Neural-network predictions (not calculations).

At the ML-r²SCAN+U+rVV10 level, CuMnBr<sub>6</sub> in P-1 shows a plasma frequency of 1.03 eV. At the ML-r2SCAN meta-GGA level, Rh<sub>2</sub>CrGe in I4/mmm shows an energy of formation of -0.43 eV/atom. At the ML-r²SCAN on a learned potential's paths level, V<sub>In</sub> migration in ordered In<sub>0.4</sub>Ga<sub>0.6</sub>N in Pna2<sub>1</sub> (ion charge: 3, path: the easiest) shows a migration barrier of 1.68 eV. According to ML-r²SCAN+rVV10, BaGeO(TeO<sub>3</sub>)<sub>2</sub> in C2 has a mean electron mass of 1.28 m_e. According to ML-r²SCAN+rVV10 with HSE06 band edges, ZrB<sub>2</sub>(0001) [P6/mmm]/KErTe<sub>2</sub>(10-14) [R-3m] (remark: this method failed a lab check; 4f levels left out) has an electron barrier of 0.38 eV. At the ML-r²SCAN+rVV10 with HSE06 band edges level, the ML PtTe<sub>2</sub>/Ni(100) interface (remark: this method failed a lab check) shows an electron barrier of 0.99 eV. At the ML-r²SCAN+rVV10 with HSE06 band edges level, Imma Zn2SnO4(101) [spinel (111)] on Fm-3m Rb2TeCl6(100) shows a valence offset (film less substrate) of 0.30 eV. At the ML-r2SCAN meta-GGA level, H<sub>2</sub>SnO<sub>3</sub> in Fddd shows a bulk modulus of 74 GPa. At the ML-r2SCAN meta-GGA level, Zn<sub>3</sub>FeSi<sub>4</sub>Ni<sub>3</sub> in Fm-3m shows a plasma frequency of 4.00 eV. At the ML-r²SCAN and r²SCAN+rVV10 level, Y<sub>2</sub>Te<sub>3</sub> in P-31c shows an electronic permittivity of 7.96. At the ML-r²SCAN+rVV10 on a learned potential's paths level, V<sub>O</sub> migration in Ba<sub>3</sub>SnO in Pm-3m (path: the easiest) shows a migration barrier of 3.11 eV. According to ML-r2SCAN meta-GGA, ThInPt<sub>6</sub>Rh<sub>5</sub> in I4/mmm has a plasma frequency of 3.66 eV. At the ML-r²SCAN with HSE06 band edges level, ZrMo2 on Si(001), with segregated H (remark: this method failed a lab check) shows an electron barrier of 0.30 eV. At the ML-r²SCAN+rVV10 level, the ML antimonene/Zn(10-10) interface shows a unrelaxed work of separation of 0.43 J/m². At the ML-r²SCAN+rVV10 level, a film of Cu(110) [Fm-3m] on CdBr<sub>2</sub>(0001) [P6<sub>3</sub>mc] [4H polytype] (remark: this method failed a lab check) shows a work of separation of 0.46 J/m². According to ML-r2SCAN meta-GGA, Gd<sub>4</sub>Rh<sub>2</sub>O<sub>9</sub> in Pbcn has a mean electron mass of 3.4 m_e. At the ML-HSE06 hybrid DFT level, a (001)-oriented Na<sub>2</sub>Mg<sub>2</sub>BAs<sub>2</sub>N surface in P2<sub>1</sub> (from the bulk band edges) shows an ionization energy of 3.51 eV. At the ML-r²SCAN+rVV10 with HSE06 band edges level, V<sub>3</sub>Sb(110) [Pm-3n]/InSb(100) [F-43m] (remark: this method failed a lab check) shows an electron barrier of -0.05 eV. According to ML-r2SCAN meta-GGA, CsVTeO<sub>6</sub> in Imma has an energy of formation of -1.90 eV/atom. According to ML-r2SCAN meta-GGA, HfAl3C3 in I4/m has a shear modulus of 143 GPa. According to ML-r²SCAN+rVV10 with HSE06 band edges, the Li(110)–Sr-terminated SrHfO<sub>3</sub>(101) interface has an electron barrier of 1.54 eV. According to an ML model of the study of adsorption in HSE06 (starting from r²SCAN's structures), a (100)-oriented Ba<sub>2</sub>Sb<sub>2</sub>O<sub>7</sub> surface in Cmcm has an adsorption energy of OH by HSE06 of 0.96 eV. According to ML-HSE06 hybrid DFT, Gd<sub>2</sub>ZnZrO<sub>6</sub> in P2<sub>1</sub>/c has a static permittivity of 27.8. According to ML-HSE06 with spin–orbit coupling, Al<sub>0.5</sub>In<sub>0.5</sub>P/Ga<sub>0.25</sub>In<sub>0.75</sub>P grown on GaAs(001) (remark: this method failed a lab check) has an electron barrier from the first layer into the second of -0.21 eV.